These calculated values have been blurred a little, so none is exact

rutile tin dioxide [P4_2/mnm], In at the Sn position next to Nb at the Sn position; approximate hybrid DFT (HSE06); binding energy Eb (In_Sn′ + Nb_Sn^{•} → (In_Sn–Nb_Sn)^{×}, isolated defects minus complex): 0.85 eV
monoclinic HZO (HfZrO4) [Pc], La at the Zr position, atomically ordered alloy; approximate hybrid DFT (HSE06); acceptor level (0/-1) above Ev: 0.74 eV
diamond cubic silicon [Fd-3m], Ga at a substitutional site next to Pt at a substitutional site; approximate hybrid DFT (HSE06); acceptor level (0/-1) above Ev: 0.53 eV
tetragonal tin monoxide [P4/nmm], Cr_i migration, q=0, unpaired electrons: 2; approximate hybrid DFT (HSE06) (remark: At the lowest form or the saddle a carrier is only weakly bound, and spreads over much of the supercell; If the spin changes on the way, to 4 unpaired electrons, the barrier in r2SCAN in the smaller cell could be as low as 1.52 eV); 2D migration barrier in the (0 0 1) plane: 2.1 eV
diamond-cubic carbon [Fd-3m], Hf_i migration, q=+1, unpaired electrons: 1; approximate DFT (r2SCAN) (remark: In r2SCAN a form with the displaced host atom further from the guest, or the host further rearranged, lies up to 1.2 eV below the lowest compact form); migration barrier for 3D diffusion: 2.32 eV
theta-alumina, oxygen divacancy; approximate hybrid DFT (HSE06) (remark: v_O–v_O(+4) has rearranged away from the named sites; v_O–v_O(+4) may not be converged); transition level (+4/+2) above Ev: 2.98 eV
monoclinic IGZO (InGaZnO4) [P2/m], W at the In position next to a vacancy on the Ga sublattice, atomically ordered alloy; approximate hybrid DFT (HSE06) (remark: W_In–v_Ga can rearrange into a lower defect; W_In(+3) may not be converged; v_Ga(-2) can rearrange into a lower defect; v_Ga can rearrange into a lower defect); binding energy Eb (W_In^{•••} + V_Ga′′ → (W_In–V_Ga)^{•}, isolated defects minus complex): 2.68 eV
AlAs [F-43m], H migration by the interstitial mechanism, zinc-blende, charge +1; approximate hybrid DFT (HSE06); migration barrier for 3D diffusion: 0.73 eV